Estimated by a model fitted to DFT

Pt3Sn(111) on Al-ended Ta2AlC(0001) (211 MAX structure) was studied in estimated r2SCAN+rVV10 (remark: this method has passed no lab check, and failed one on pairs that react), where its work of separation equals 3.9 J/m².
the Na(110)/BeO(10−10) interface was studied in estimated r2SCAN+rVV10 (remark: this method failed a lab check: a work of adhesion's change between two substrates), where its work of separation equals 0.4 J/m².